ML estimates for possibly hypothetical materials.

Calculations on Zn5Ag10Ge5Se8S12 (R3m) with ML-r2SCAN+rVV10 yield an enthalpy of formation of -0.39 eV per atom.
Calculations on Au on Ga's site in CuZn2GaS4 (I-42m) with ML-HSE06 (remark: further charges may be stable) yield a donor level (1+/0) above Ev of 0.01 eV.
With an ML model of a dielectric-dependent hybrid with spin–orbit coupling, we obtain for the bismuth indate–Ba0.5Sr0.5Sn0.25Ti0.75O3 heterointerface grown on Sr0.5Pb0.5ZrO3(001) (remark: this method failed a lab check) a ΔEv (BiInO3 relative to Ba0.5Sr0.5Sn0.25Ti0.75O3) of 0.53 eV.
With ML-r2SCAN+rVV10, we obtain for niobium(110)/lanthanum copper oxysulfide (001) (remark: this method failed a lab check) an ideal work of separation of 2.64 J m⁻².
With ML-r2SCAN with HSE06's shift, we obtain for amorphous In0.49Si0.31Sn0.11P0.09O1.8 (remark: a learned potential made the glass; this method failed a lab check) an estimated Tauc bandgap Eg of 3.36 eV.
With ML-r2SCAN+rVV10, we obtain for bilayer Mg2Al2Te5 (remark: this method failed a lab check) a W_sep of 0.227 J m⁻².
With ML-r2SCAN+U, we obtain for Sr2NiCO6 (P4/mmm) an enthalpy of formation of -2.20 eV per atom.
With ML-HSE06, we obtain for the (11-2) facet of B2Se3 (Cc) (from the bulk band edges) an ionisation energy of 5.79 eV.
With ML-r2SCAN, we obtain for AcCo2Al9 (P6/mmm) an enthalpy of formation of -0.41 eV per atom.
With ML-r2SCAN, we obtain for dilute-limit As incorporation in Bi (Fm-3m) a ΔH_sol (elemental solute reference) of 0.34 eV.
With ML-r2SCAN+rVV10, we obtain for KIn3As2Se2 (I-4m2) an electron band mass of 0.101 mₑ.
With ML-r2SCAN, we obtain for GeTi2Au2O (P4/mmm) a shear modulus μ of 40.9 GPa.